# Properties predicted by machine learning (not first-principles results)

[ML-r²SCAN with hybrid band edges] GaN/a-Sr0.8Al0.2O1.1 interface (remark: a learned potential made the glass; this method failed a lab check): electron barrier = 1.5 eV
[ML-r²SCAN with hybrid band edges] Ge/a-Sc0.9Mg0.1O1.45 interface (remark: a learned potential made the glass; this method failed a lab check): electron barrier = 2.7 eV
[ML-r²SCAN with hybrid band edges] ML MoTe2/a-Nb0.8Ti0.2O2.4 interface (remark: a learned potential made the glass; this method failed a lab check): electron barrier = -0.2 eV
[ML-r²SCAN with hybrid band edges] InAlAs2/a-SiZrO4 interface (remark: a learned potential made the glass; this method failed a lab check): electron barrier = 2.1 eV